Sr$_2$O$_3$ has a room-temperature ML-estimated thermal conductivity k of 1.86 W/(m K).
Mg$_2$Zn$_3$Sn$_2$Sb$_6$ has a room-temperature ML-estimated thermal conductivity k of 1.78 W/(m K).
RbBaF$_3$ has a room-temperature ML-estimated thermal conductivity k of 1.76 W/(m K).
Zr$_{0.94}$Eu$_{0.06}$O$_{1.926}$ has a room-temperature ML-estimated thermal conductivity k of 2.36 W/(m K).
Ge$_{0.9}$Cr$_{0.1}$Te has a room-temperature ML-estimated thermal conductivity k of 1.14 W/(m K).
Ta1.1Se0.29Na1.71 has a room-temperature ML-estimated thermal conductivity k of 11.9 W/(m K).